## Al8Bi2Ca4Te13 (space group I-4)
ML-r²SCAN+rVV10 results
remark: without LO-TO splitting
highest-frequency Γ mode without LO–TO splitting: 361 1/cm

## CrGaErO6 (space group P42nm)
ML-r²SCAN results
remark: without LO-TO splitting
highest-frequency Γ mode without LO–TO splitting: 787 1/cm

## CuLuOS (space group P4/nmm)
ML-r²SCAN results
remark: without LO-TO splitting
highest-frequency Γ mode without LO–TO splitting: 566 1/cm

## bismuth nitride (space group R3m)
ML-r²SCAN results
remark: without LO-TO splitting
highest-frequency Γ mode without LO–TO splitting: 667 1/cm

## Cu2InZrLuO6 (space group Fdd2)
ML-r²SCANh results
remark: without LO-TO splitting
highest-frequency Γ mode without LO–TO splitting: 732 1/cm

## EuCa2SbO6 (space group Pc)
ML-r²SCANh results
remark: without LO-TO splitting
highest-frequency Γ mode without LO–TO splitting: 697 1/cm

## Ca2LaCBi (space group P4/mmm)
ML-r²SCAN results
remark: without LO-TO splitting
highest-frequency Γ mode without LO–TO splitting: 365 1/cm

## Pd3Te4 (space group R-3m)
ML-r²SCAN+rVV10 results
remark: without LO-TO splitting
highest-frequency Γ mode without LO–TO splitting: 190 1/cm

## Mn2Sc2S5 (space group R3m)
ML-r²SCAN+rVV10 results
remark: without LO-TO splitting
highest-frequency Γ mode without LO–TO splitting: 369 1/cm

## Ta2CuS4 (space group Pmc21)
ML-r²SCAN results
remark: without LO-TO splitting
highest-frequency Γ mode without LO–TO splitting: 422 1/cm

## TiAg4Se4 (space group I-42m)
ML-r²SCAN+rVV10 results
remark: without LO-TO splitting
highest-frequency Γ mode without LO–TO splitting: 313 1/cm

## Sr8K2Te9 (space group P4/nmm)
ML-r²SCAN results
remark: without LO-TO splitting
highest-frequency Γ mode without LO–TO splitting: 156 1/cm

## HfGa3InCa2Si2O14 (space group C2)
ML-HSE results
remark: without LO-TO splitting
highest-frequency Γ mode without LO–TO splitting: 1000 1/cm

## ZnLu2BaO5 (space group P1)
ML-r²SCAN results
remark: without LO-TO splitting
highest-frequency Γ mode without LO–TO splitting: 647 1/cm

## NbMnSr2O6 (space group C2/c)
ML-r²SCAN+U results
remark: without LO-TO splitting
highest-frequency Γ mode without LO–TO splitting: 826 1/cm

## Mn3F8 (space group Cc)
ML-r²SCAN+U results
remark: without LO-TO splitting
highest-frequency Γ mode without LO–TO splitting: 612 1/cm

## V2TmRb3O8 (space group P-3m1)
ML-r²SCAN results
remark: without LO-TO splitting
highest-frequency Γ mode without LO–TO splitting: 961 1/cm

## PbAuLa (space group P63/mmc)
ML-r²SCAN results
remark: without LO-TO splitting
highest-frequency Γ mode without LO–TO splitting: 131 1/cm

## CoAs2O6 (space group P42/mnm)
ML-r²SCAN+U results
remark: without LO-TO splitting
highest-frequency Γ mode without LO–TO splitting: 828 1/cm

## Ga4Zr3C6 (space group R-3m)
ML-r²SCAN results
remark: without LO-TO splitting
highest-frequency Γ mode without LO–TO splitting: 750 1/cm

## Ca2MnCuF8 (space group Fmm2)
ML-r²SCAN+U results
remark: without LO-TO splitting
highest-frequency Γ mode without LO–TO splitting: 507 1/cm

## SrTaNF4 (space group P4/nmm)
ML-r²SCANh results
remark: without LO-TO splitting
highest-frequency Γ mode without LO–TO splitting: 906 1/cm

## Fe3GaAlTi3O16 (space group P-1)
ML-r²SCAN+U results
remark: without LO-TO splitting
highest-frequency Γ mode without LO–TO splitting: 889 1/cm

## Cu2Co2Tb (space group I4/mmm)
ML-r²SCAN results
remark: without LO-TO splitting
highest-frequency Γ mode without LO–TO splitting: 274 1/cm

## PdLi2Ge2O7 (space group Imma)
ML-r²SCAN results
remark: without LO-TO splitting
highest-frequency Γ mode without LO–TO splitting: 769 1/cm

## Cr4ON6 (space group P63mc)
ML-r²SCAN results
remark: without LO-TO splitting
highest-frequency Γ mode without LO–TO splitting: 943 1/cm

## BeK4O3 (space group P21)
ML-HSE results
remark: without LO-TO splitting
highest-frequency Γ mode without LO–TO splitting: 994 1/cm

## C18H12MnNO7 (space group P-1)
ML-PBEsol+U results
remark: without LO-TO splitting
highest-frequency Γ mode without LO–TO splitting: 3286 1/cm

## Sr3SeS2 (space group P-3m1)
ML-r²SCAN+rVV10 results
remark: without LO-TO splitting
highest-frequency Γ mode without LO–TO splitting: 250 1/cm

## CoZn2CuSe4 (space group I-4)
ML-r²SCAN+rVV10 results
remark: without LO-TO splitting
highest-frequency Γ mode without LO–TO splitting: 242 1/cm

## MnSn2B2O6 (space group C2/m)
ML-r²SCAN+U+rVV10 results
remark: without LO-TO splitting
highest-frequency Γ mode without LO–TO splitting: 1331 1/cm

## WAlO4F (space group P-1)
ML-r²SCAN results
remark: without LO-TO splitting
highest-frequency Γ mode without LO–TO splitting: 1035 1/cm